Surrogate-model predictions

formula	method	remark	result
I4/mcm TiSb2(112) on Fm-3m Al(111)	ML-r2SCAN+rVV10	-	interface separation energy 1.62 J/m2
PtSe2 (0001) on top of CuSe2 (001)	ML-r2SCAN+rVV10	-	interface separation energy 0.35 J/m2
hexagonal Co (10-11) on top of MoSe2 (0001)	ML-r2SCAN+rVV10	this method failed a lab check: work of separation	interface separation energy 1.13 J/m2
P4/mmm FeNi(001) on Fm-3m PbSe(100)	ML-r2SCAN+rVV10	this method failed a lab check: work of separation	interface separation energy 1.86 J/m2
FeB (001) on top of SrNbO3 (010)	ML-r2SCAN+rVV10	-	interface separation energy 2.87 J/m2
R-3c Zr3O(0001) on Pmc21 InGaN2(010) [wurtzite (10-10)]	ML-r2SCAN+rVV10	this method failed a lab check: work of separation	interface separation energy 3.84 J/m2
Ru2Si (100) on top of Ir (110)	ML-r2SCAN+rVV10	-	interface separation energy 5.91 J/m2
TaRu (101) on top of ZnSiO3 (110)	ML-r2SCAN+rVV10	this method failed a lab check: work of separation	interface separation energy 2.19 J/m2
bcc W (110) on top of Ge (110)	ML-r2SCAN+rVV10	this method failed a lab check: work of separation	interface separation energy 3.51 J/m2
Pbam Ca2SnO4(101) on R-3 Y6WO12(01-12)	ML-r2SCAN+rVV10	-	interface separation energy 1.71 J/m2
Zr2InN (0001) on top of PbS (110)	ML-r2SCAN+rVV10	this method failed a lab check: work of separation	interface separation energy 2.9 J/m2
W5Si3 (100) on top of SrO2 (001)	ML-r2SCAN+rVV10	this method failed a lab check: work of separation	interface separation energy 2.89 J/m2
Nb2GaC (0001) on top of Zr5Si3 (10-10)	ML-r2SCAN+rVV10	-	interface separation energy 4.42 J/m2
fluorite-structured NiSi2 (110) with a Re (0001) overlayer	ML-r2SCAN+rVV10	this method has passed no lab check, and failed one on pairs that react	work of interfacial separation per unit area 4.15 J/m2
Fm-3m Rh(111) on Pm-3m ThRh3(110)	ML-r2SCAN+rVV10	-	interface separation energy 4.24 J/m2
Nb4O5 (101) on top of TaAs2 (20-1)	ML-r2SCAN+rVV10	-	interface separation energy 1.74 J/m2
rhenium diboride-structured ReB2 (10−10) with an In (101) overlayer	ML-r2SCAN+rVV10	this method has passed no lab check, and failed one on pairs that react	work of interfacial separation per unit area 2.52 J/m2
Tl (0001) on top of MoB2 (10-14)	ML-r2SCAN+rVV10	-	interface separation energy 1.53 J/m2
KH (110) on top of CaO (100)	ML-r2SCAN+rVV10	-	interface separation energy 0.44 J/m2
P-6m2 LiPd(10-11) on Fm-3m TbAs(100)	ML-r2SCAN+rVV10	-	interface separation energy 1.75 J/m2
Cu6Sn5 (100) on top of BaZrO3 (110)	ML-r2SCAN+rVV10	this method failed a lab check: work of separation	interface separation energy 0.92 J/m2
Pm-3m YB6(111) on P21/c MoO2(010)	ML-r2SCAN+rVV10	-	interface separation energy 2.21 J/m2
MgB2 (10-11) on top of ZrS3 (001)	ML-r2SCAN+rVV10	this method failed a lab check: work of separation	interface separation energy 1.02 J/m2
NiB (010) on top of SrTiO3 (100)	ML-r2SCAN+rVV10	this method failed a lab check: work of separation	interface separation energy 1.01 J/m2
Ti5Se4 (110) on top of Mo3B2 (100)	ML-r2SCAN+rVV10	-	interface separation energy 2.25 J/m2
P-3m1 Ag2F(10-10) on I-42d CuBS2(110)	ML-r2SCAN+rVV10	this method failed a lab check: work of separation	interface separation energy 0.78 J/m2
Ta2C (01-11) on top of Pt (110)	ML-r2SCAN+rVV10	-	interface separation energy 5.16 J/m2
P4/mmm PdHg(101) on P63/mmc BaAgSb(10-10)	ML-r2SCAN+rVV10	this method failed a lab check: work of separation	interface separation energy 1.08 J/m2
Al (111) on top of SnSe (010) [Cmcm]	ML-r2SCAN+rVV10	this method failed a lab check: work of separation	interface separation energy 0.65 J/m2
Ti5Al2C3 (0001) on top of Hf2Ge (101)	ML-r2SCAN+rVV10	-	interface separation energy 3.51 J/m2
VIr3 (110) on top of hexagonal C (0001)	ML-r2SCAN+rVV10	-	interface separation energy 0.92 J/m2
ScSi (001) on top of FePt (101)	ML-r2SCAN+rVV10	-	interface separation energy 3.05 J/m2